ML estimates

ML-r²SCAN+rVV10 predicts that the single-layer GaS/PdTe₂ interface has an unrelaxed work of separation W_sep of 0.2 J/m². ML-r²SCAN+rVV10 predicts that the single-layer SnO/graphite interface has an unrelaxed work of separation W_sep of 0.2 J/m². ML-r²SCAN+rVV10 gives the single-layer PtSe₂/V (110) interface an unrelaxed work of separation W_sep of 3.6 J/m². ML-r²SCAN+rVV10 gives the single-layer TiS₃/PtTe interface an unrelaxed work of separation W_sep of 0.3 J/m². ML-r²SCAN+rVV10 gives the single-layer PtSe₂/Ti (0001) interface an unrelaxed work of separation W_sep of 3.9 J/m². ML-r²SCAN+rVV10 predicts that the single-layer ZrSe₂/Au (100) interface has an unrelaxed work of separation W_sep of 0.7 J/m². ML-r²SCAN+rVV10 predicts that the single-layer InSe/Fe (110) interface has an unrelaxed work of separation W_sep of 2.3 J/m². ML-r²SCAN+rVV10 predicts that monolayer α-In2Se3 (tetrahedral In down) on Ru(11-20) has an unrelaxed work of separation W_sep of 4.9 J/m². ML-r²SCAN+rVV10 predicts that monolayer PdS2 on HfN(100) has an unrelaxed work of separation W_sep of 3.6 J/m². ML-r²SCAN+rVV10 gives monolayer ZrSe2 on NbC(100) an unrelaxed work of separation W_sep of 0.9 J/m². ML-r²SCAN+rVV10 gives the single-layer InSe/IrO₂ (110) interface an unrelaxed work of separation W_sep of 0.6 J/m². ML-r²SCAN+rVV10 gives monolayer GaSe on As(01-12) an unrelaxed work of separation W_sep of 0.3 J/m². ML-r²SCAN+rVV10 predicts that the single-layer SnSe₂/Al (111) interface has an unrelaxed work of separation W_sep of 4.9 J/m². ML-r²SCAN+rVV10 predicts that the single-layer MoSe₂/Ti₃C₂Cl₂ interface has an unrelaxed work of separation W_sep of 0.3 J/m². ML-r²SCAN+rVV10 gives the single-layer BiOI/PdBi₂ interface an unrelaxed work of separation W_sep of 0.3 J/m². ML-r²SCAN+rVV10 gives the single-layer ZrSe₂/ZrTe₂ interface an unrelaxed work of separation W_sep of 0.2 J/m². ML-r²SCAN+rVV10 predicts that the single-layer WSi₂N₄/NiSi₂ (110) interface has an unrelaxed work of separation W_sep of 0.3 J/m². ML-r²SCAN+rVV10 gives monolayer ZrSe2 on 1T-TaSe2 an unrelaxed work of separation W_sep of 0.3 J/m². ML-r²SCAN+rVV10 predicts that the single-layer MoSe₂/TiTe₂ interface has an unrelaxed work of separation W_sep of 0.3 J/m². ML-r²SCAN+rVV10 gives the single-layer BiOCl/TiSe₂ interface an unrelaxed work of separation W_sep of 0.2 J/m². ML-r²SCAN+rVV10 predicts that the single-layer ZrS₂/TiC (100) interface has an unrelaxed work of separation W_sep of 0.6 J/m². ML-r²SCAN+rVV10 predicts that the single-layer WSi₂N₄/Pt (100) interface has an unrelaxed work of separation W_sep of 0.6 J/m². ML-r²SCAN+rVV10 gives the single-layer ZrS₂/Bi (01-12) interface an unrelaxed work of separation W_sep of 0.4 J/m². ML-r²SCAN+rVV10 predicts that the single-layer α-In₂Se₃ (octahedral In down)/Ag (111) interface has an unrelaxed work of separation W_sep of 0.9 J/m². ML-r²SCAN+rVV10 gives the single-layer MoSe₂/W (111) interface an unrelaxed work of separation W_sep of 1.7 J/m². ML-r²SCAN+rVV10 predicts that the single-layer antimonene/NbN (100) interface has an unrelaxed work of separation W_sep of 1.4 J/m². ML-r²SCAN+rVV10 gives the single-layer GaS/Al (100) interface an unrelaxed work of separation W_sep of 0.3 J/m². ML-r²SCAN+rVV10 gives the single-layer WSSe (S side down)/Cu₃Au (111) interface an unrelaxed work of separation W_sep of 0.7 J/m². ML-r²SCAN+rVV10 gives the single-layer Bi₂Te₃/NbSe₂ interface an unrelaxed work of separation W_sep of 0.3 J/m². ML-r²SCAN+rVV10 predicts that the single-layer Bi₂Se₃/NiSi₂ (110) interface has an unrelaxed work of separation W_sep of 0.4 J/m². ML-r²SCAN+rVV10 gives the single-layer GaSe/HfSiS interface an unrelaxed work of separation W_sep of 0.3 J/m². ML-r²SCAN+rVV10 predicts that monolayer WSi2N4 on Rh(110) has an unrelaxed work of separation W_sep of 0.8 J/m².